Approximate values: calculated results with some random noise added.

This section concerns V<sub>Ti</sub>-mediated Mn<sub>Ti</sub> diffusion in hcp Ti, whose formation energy of a vacancy in approximate r2SCAN meta-GGA is 1.9 eV.
The table lists the approximate r2SCAN meta-GGA formation energy of a vacancy for V<sub>Cu</sub>-mediated Mn<sub>Cu</sub> diffusion in Cu as 0.94 eV.
With exchange and correlation described by approximate r2SCAN meta-GGA, the formation energy of a vacancy for V<sub>Ir</sub>-mediated Zn<sub>Ir</sub> diffusion in Ir is about 1.27 eV.
The approximate r2SCAN meta-GGA result for the formation energy of a vacancy of Cr migration by the vacancy mechanism in Ta (Im-3m, bcc, on Ta's site, paired with a vacancy of Ta) is about 3.0 eV.
Entry for Cu migration by the vacancy mechanism in Ir (Fm-3m, fcc, on Ir's site, paired with a vacancy of Ir): approximate r2SCAN meta-GGA formation energy of a vacancy = about 1.32 eV.
The formation energy of a vacancy obtained with approximate r2SCAN meta-GGA for V<sub>Ta</sub>-mediated Ag<sub>Ta</sub> diffusion in bcc Ta is about 3.26 eV.
The approximate r2SCAN meta-GGA result for the formation energy of a vacancy of V<sub>Mo</sub>-mediated Cu<sub>Mo</sub> diffusion in Mo is about 2.57 eV.
Here the formation energy of a vacancy for V<sub>Ni</sub>-mediated Au<sub>Ni</sub> diffusion in Ni is given by approximate r2SCAN meta-GGA as 1.9 eV.
Approximate r2SCAN meta-GGA puts the formation energy of a vacancy for V<sub>Pt</sub>-mediated Cu<sub>Pt</sub> diffusion in Pt at 1.2 eV.
